- Lu3Si5/4H-SiC(0001) Schottky junction: ML-r²SCAN with HSE06 band edges (remark: this method failed a lab check) Schottky barrier Φ_n 1.28 eV
- W2B/Si(001) Schottky junction, with Ti segregation: ML-r²SCAN with HSE06 band edges (remark: this method failed a lab check) Schottky barrier Φ_n 0.48 eV